Within ML-r2SCAN with HSE06 band edges, Ge on O's site in CaMgP2O7 in P-1 (in the growth that favours it most) (remark: further charges may be stable) is found to have a defect formation energy E^f for a mid-gap Fermi level of 3.8 eV.

Within ML-r2SCAN with HSE06 band edges, the point defect V_Li in Ga2Li2Se3S in C2, No. 5 (in the growth limit that most favours this defect) (remark: further charges may be stable) is found to have a defect formation energy E^f for a mid-gap Fermi level of 0.3 eV.

Interstitial H in CsDyS2 in R-3m (in the growth that favours it most) was studied in ML-r2SCAN+rVV10 with HSE06 band edges (remark: further charges may be stable), where its defect formation energy E^f for a mid-gap Fermi level equals 1.5 eV.

The point defect Se_i in NbBiO4 in Pnna, No. 52 was studied in an ML model of the study of a defect (r2SCAN, against HSE06's band edges) (remark: further charges may be stable), where its ΔEf of the defect at midgap under optimal growth conditions for its formation equals 2.4 eV.

The point defect Br_Se in Cd5SeS4 in R3m, No. 160 (in the growth limit that most favours this defect) was studied in ML-r2SCAN+rVV10 with HSE06 band edges (remark: further charges may be stable), where its defect formation energy E^f for a mid-gap Fermi level equals -0.3 eV.

Within an ML model of the study of a defect (r2SCAN, against HSE06's band edges), the point defect H_i in BeCN2 in I-4m2, No. 119 (remark: further charges may be stable) is found to have a ΔEf of the defect at midgap under optimal growth conditions for its formation of 1.9 eV.

Within ML-r2SCAN with HSE06 band edges, substitutional vanadium on the tellurium site in RuTe2 in Pnnm, No. 58 (in the growth limit that most favours this defect) (remark: further charges may be stable) is found to have a defect formation energy E^f for a mid-gap Fermi level of 2.4 eV.

Within ML-r2SCAN with HSE06 band edges, the point defect Tb_Ca in Ga2CaO4 in Pna21, No. 33 (in the growth limit that most favours this defect) (remark: further charges may be stable) is found to have a defect formation energy E^f for a mid-gap Fermi level of -1.0 eV.

The point defect Ca_Ba in Al2BaSb2O7 in R32, No. 155 (in the growth limit that most favours this defect) was studied in ML-r2SCAN with HSE06 band edges (remark: further charges may be stable), where its defect formation energy E^f for a mid-gap Fermi level equals 1.5 eV.

The point defect Ti_Nb in NbNdO4 in P2/c, No. 13 was studied in an ML model of the study of a defect (r2SCAN, against HSE06's band edges, with one trapped carrier's self-interaction removed) (remark: further charges may be stable), where its ΔEf of the defect at midgap under optimal growth conditions for its formation equals -0.4 eV.

Within an ML model of the study of a defect (r2SCAN, against HSE06's band edges), the point defect H_i in CdSe in F-43m, No. 216 (remark: further charges may be stable) is found to have a ΔEf of the defect at midgap under optimal growth conditions for its formation of 1.3 eV.

The point defect Nb_W in MoW2Se6 in P-6m2, No. 187 (in the growth limit that most favours this defect) was studied in ML-r2SCAN+rVV10 with HSE06 band edges (remark: further charges may be stable), where its defect formation energy E^f for a mid-gap Fermi level equals -0.4 eV.

Within ML-r2SCAN with HSE06 band edges, the point defect V_Ge in Zn2Ge2AsSb3 in C2, No. 5 (in the growth limit that most favours this defect) (remark: further charges may be stable) is found to have a defect formation energy E^f for a mid-gap Fermi level of 1.4 eV.

Within ML-r2SCAN with HSE06 band edges, Si vacancy in LiSrAgSiS4 in P-1 (in the growth that favours it most) (remark: further charges may be stable) is found to have a defect formation energy E^f for a mid-gap Fermi level of 1.3 eV.

Within an ML model of the study of a defect (r2SCAN+rVV10, against HSE06's band edges), the point defect H_i in BeZn3PoTe3 in R3m, No. 160 (remark: further charges may be stable) is found to have a ΔEf of the defect at midgap under optimal growth conditions for its formation of 1.3 eV.

The point defect As_Sn in SnAg3As7 in P21/m, No. 11 (in the growth limit that most favours this defect) was studied in ML-r2SCAN with HSE06 band edges (remark: further charges may be stable), where its defect formation energy E^f for a mid-gap Fermi level equals 0.6 eV.

The point defect Y_Mg in Sc2MgSeO3 in P-1, No. 2 (in the growth limit that most favours this defect) was studied in ML-r2SCAN with HSE06 band edges (remark: further charges may be stable), where its defect formation energy E^f for a mid-gap Fermi level equals 0.2 eV.

Within an ML model of the study of a defect (r2SCAN, against HSE06's band edges), the point defect H_i in TiN2 in P21/c, No. 14 (remark: further charges may be stable) is found to have a ΔEf of the defect at midgap under optimal growth conditions for its formation of 1.7 eV.

Within an ML model of the study of a defect (r2SCAN, against HSE06's band edges), interstitial Zn in Ga3AlP4 in I-42m (remark: further charges may be stable) is found to have a ΔEf of the defect at midgap under optimal growth conditions for its formation of 2.7 eV.

Within an ML model of the study of a defect (r2SCAN+rVV10, against HSE06's band edges), the point defect Si_V in V2O5 in P21/m, No. 11 (remark: further charges may be stable) is found to have a ΔEf of the defect at midgap under optimal growth conditions for its formation of 2.2 eV.

Within ML-r2SCAN+rVV10 with HSE06 band edges, the point defect Cl_S in Sb2S3 in C2/m, No. 12 (in the growth limit that most favours this defect) (remark: further charges may be stable) is found to have a defect formation energy E^f for a mid-gap Fermi level of 0.2 eV.

Interstitial Bi in Na3Ca3GaP4 in P63mc was studied in an ML model of the study of a defect (r2SCAN, against HSE06's band edges) (remark: further charges may be stable), where its ΔEf of the defect at midgap under optimal growth conditions for its formation equals 2.7 eV.

Within ML-r2SCAN with HSE06 band edges, the point defect P_O in Zn4MgO5 in P3m1, No. 156 (in the growth limit that most favours this defect) (remark: further charges may be stable) is found to have a defect formation energy E^f for a mid-gap Fermi level of 2.8 eV.

The point defect H_i in cubic Mg2Si was studied in an ML model of the study of a defect (r2SCAN, against HSE06's band edges) (remark: further charges may be stable), where its ΔEf of the defect at midgap under optimal growth conditions for its formation equals 1.4 eV.

S vacancy in Ca4SnS5 in I4 (in the growth that favours it most) was studied in ML-r2SCAN+rVV10 with HSE06 band edges (remark: further charges may be stable), where its defect formation energy E^f for a mid-gap Fermi level equals 2.3 eV.

Within ML-r2SCAN with HSE06 band edges, the point defect B_O in TaAlCa2O6 in C2/m, No. 12 (in the growth limit that most favours this defect) (remark: further charges may be stable) is found to have a defect formation energy E^f for a mid-gap Fermi level of 3.0 eV.

Within ML-r2SCAN with HSE06 band edges, the point defect Zn_Mg in Mg2SbN3 in Cmc21, No. 36 (in the growth limit that most favours this defect) (remark: further charges may be stable) is found to have a defect formation energy E^f for a mid-gap Fermi level of 0.5 eV.

Within ML-r2SCAN+rVV10 with HSE06 band edges, the point defect Mg_Ga in In3GaSb4 in P-43m, No. 215 (in the growth limit that most favours this defect) (remark: further charges may be stable) is found to have a defect formation energy E^f for a mid-gap Fermi level of 0.4 eV.

Interstitial O in MgGa2GeO6 in C2/c (in the growth that favours it most) was studied in ML-r2SCAN with HSE06 band edges (remark: further charges may be stable), where its defect formation energy E^f for a mid-gap Fermi level equals 3.2 eV.

The point defect Se_i in SrB2Se4 in Cccm, No. 66 (in the growth limit that most favours this defect) was studied in ML-r2SCAN+rVV10 with HSE06 band edges (remark: further charges may be stable), where its defect formation energy E^f for a mid-gap Fermi level equals 1.0 eV.

The point defect H_i in Np2CdMgO8 in Cmmm, No. 65 was studied in an ML model of the study of a defect (r2SCAN+rVV10, against HSE06's band edges) (remark: further charges may be stable), where its ΔEf of the defect at midgap under optimal growth conditions for its formation equals 0.2 eV.

The point defect V_Ba in Ga2SrBaSe5 in Pbca, No. 61 (in the growth limit that most favours this defect) was studied in ML-r2SCAN+rVV10 with HSE06 band edges (remark: further charges may be stable), where its defect formation energy E^f for a mid-gap Fermi level equals 0.6 eV.